Machine-learning estimates, not calculations

formula & method & remark & result \\
\hline
W(110) (Im-3m) deposited on Rh(100) (Fm-3m) & ML-predicted r2SCAN+rVV10 & - & interface separation energy 6.59 J/m^2 \\
Pb(111) on C-ended Ti3AlC(001) (antiperovskite structure) & ML-predicted r2SCAN+rVV10 & this method has passed no lab check, and failed one on pairs that react & work of interfacial separation per unit area 1.65 J/m^2 \\
Pnma CaSnO3(100) on Pm-3m KMgH3(110) & ML-predicted r2SCAN+rVV10 & - & interface separation energy 2.28 J/m^2 \\
BiOF(001) (P4/nmm) deposited on Sr$_3$Ti$_2$O$_7$(001) (I4/mmm) & ML-predicted r2SCAN+rVV10 & - & interface separation energy 1 J/m^2 \\
I4/mcm Co2B(110) on I4/mmm TiAl3(101) & ML-predicted r2SCAN+rVV10 & - & interface separation energy 4.75 J/m^2 \\
P-6m2 WC(11-20) on P63/mmc NiSb(10-10) & ML-predicted r2SCAN+rVV10 & - & interface separation energy 2.82 J/m^2 \\
P4/mmm TiAl(001) on F-43m ZnSe(110) & ML-predicted r2SCAN+rVV10 & this method failed a lab check: work of separation & interface separation energy 2.67 J/m^2 \\
FeP$_2$(101) (Pnnm) deposited on OsP$_2$(101) (Pnnm) & ML-predicted r2SCAN+rVV10 & - & interface separation energy 3.92 J/m^2 \\
Mo$_3$Ga(110) (Pm-3n) deposited on ZnWO$_4$(010) (P2/c) & ML-predicted r2SCAN+rVV10 & this method failed a lab check: work of separation & interface separation energy 1.7 J/m^2 \\
TaN(10-11) (P-62m) deposited on KLaO$_2$(10-14) (R-3m) & ML-predicted r2SCAN+rVV10 & this method failed a lab check: work of separation & interface separation energy 1.2 J/m^2 \\
Pm-3m CsPbBr3(110) on R-3m NaHF2(01-12) & ML-predicted r2SCAN+rVV10 & - & interface separation energy 0.27 J/m^2 \\
CuAl$_2$(110) (I4/mcm) deposited on Ni$_2$B(110) (I4/mcm) & ML-predicted r2SCAN+rVV10 & - & interface separation energy 4.1 J/m^2 \\
RbLaSe$_2$(0001) (R-3m) deposited on In$_2$Ge$_2$O$_7$(010) (C2/m) & ML-predicted r2SCAN+rVV10 & - & interface separation energy 0.59 J/m^2 \\
ZnSnF$_6$(01-12) (R-3) deposited on Cs$_2$PtC$_2$(10-10) (P-3m1) & ML-predicted r2SCAN+rVV10 & - & interface separation energy 0.72 J/m^2 \\
Mg$_2$GeO$_4$(110) (Fd-3m) deposited on ZnSe(110) (F-43m) & ML-predicted r2SCAN+rVV10 & - & interface separation energy 1.39 J/m^2 \\
P-3m1 SnS2(0001) on P-3m1 CaMg2As2(0001) & ML-predicted r2SCAN+rVV10 & - & interface separation energy 0.56 J/m^2 \\
TbZn(110) (Pm-3m) deposited on K$_2$O(111) (Fm-3m) & ML-predicted r2SCAN+rVV10 & this method failed a lab check: work of separation & interface separation energy 0.87 J/m^2 \\
YGe$_3$(001) (Cmcm) deposited on KErS$_2$(0001) (R-3m) & ML-predicted r2SCAN+rVV10 & this method failed a lab check: work of separation & interface separation energy 0.31 J/m^2 \\
TaS$_2$(0001) (P6$_3$/mmc) deposited on KNdS$_2$(10-14) (R-3m) & ML-predicted r2SCAN+rVV10 & this method failed a lab check: work of separation & interface separation energy 0.52 J/m^2 \\
YCo$_5$(11-21) (P6/mmm) deposited on HgIn(01-12) (R-3m) & ML-predicted r2SCAN+rVV10 & - & interface separation energy 2.65 J/m^2 \\
Pnma BaCO3(001) on R-3 MgPSe3(0001) & ML-predicted r2SCAN+rVV10 & - & interface separation energy 0.27 J/m^2 \\
Pt$_2$Si(112) (I4/mmm) deposited on Cu$_3$TaSe$_4$(100) (P-43m) & ML-predicted r2SCAN+rVV10 & this method failed a lab check: work of separation & interface separation energy 0.95 J/m^2 \\
Ti$_5$Si$_4$(001) (P4$_1$2$_1$2) deposited on HfIr$_3$(111) (Pm-3m) & ML-predicted r2SCAN+rVV10 & - & interface separation energy 4.52 J/m^2 \\
AlInP$_2$(112) (P-4m2) [zincblende (110)] deposited on LaScO$_3$(001) (Pnma) & ML-predicted r2SCAN+rVV10 & - & interface separation energy 1.73 J/m^2 \\